crystal & functional & remark & valence band offset Ev(AlAs0.1875Sb0.8125) − Ev(GaSb) [eV] \\
\hline
AlAs0.1875Sb0.8125–GaSb heterointerface, (001) orientation, at the in-plane lattice constant of Al0.5Ga0.5Sb & ML-HSE06+SOC & this method failed a lab check & -0.52 \\